triclinic NH4Cd4(NH3)(PO4)3 (space group P-1, no. 2) / ML-r2SCAN / electron effective mass m* 0.5 m_e
orthorhombic LiCoF6 (space group Pmmm, no. 47) / ML-r2SCAN+U / electron effective mass m* 9 m_e
hexagonal KRb7Li8Sc16O32 (space group P63/mmc, no. 194) / ML-r2SCAN+rVV10 / electron effective mass m* 1.5 m_e
triclinic C8H12N6O3 (space group P-1, no. 2) / ML-r2SCAN / electron effective mass m* 7 m_e